Values estimated by a neural network for materials that may not exist.

ML-r2SCAN gives intermetallic CuSn2Al6 (Immm, orthorhombic) a resistivity–mean free path product (ρλ) of 13.1 ×10⁻¹⁶ Ω m². ML-r²SCAN+rVV10 shifted to the HSE06 gap gives Na2ScNpSe4 (sodium scandium neptunium selenide) (P2/m, monoclinic) an estimated energy difference ΔE (absorption onset minus band gap) of 0.108 eV.